These calculated values have been blurred a little, so none is exact.

Density functional theory with approximate r2SCAN+rVV10 with HSE06 band edges puts the valence-band edge of MoS2 above that of HfSSe for a bilayer with HfSSe on top of MoS2 (remark: this method failed a lab check: barrier for holes) at about -0.04 eV.
Entry for a bilayer with phosphorene on top of W0.5Mo0.5Se2 (remark: this method failed a lab check: barrier for holes): approximate r2SCAN+rVV10 with HSE06 band edges valence-band edge of Mo0.5W0.5Se2 above that of phosphorene = about -0.19 eV.
The value we adopt for the approximate r2SCAN+rVV10 with HSE06 band edges valence-band edge of MgBr2 above that of YOI of YOI on MgBr2 (remark: this method failed a lab check: barrier for holes) is -1.2 eV.
The valence-band edge of WSi2N4 above that of InOCl obtained with approximate r2SCAN+rVV10 with HSE06 band edges for a bilayer with InOCl on top of WSi2N4 (remark: this method failed a lab check: barrier for holes) is 3.29 eV.
Using approximate r2SCAN+rVV10 with HSE06 band edges, we find that the valence-band edge of ZrSeS above that of BiOCl for a bilayer with BiOCl on top of ZrSeS (remark: this method failed a lab check: barrier for holes) is 1.8 eV.
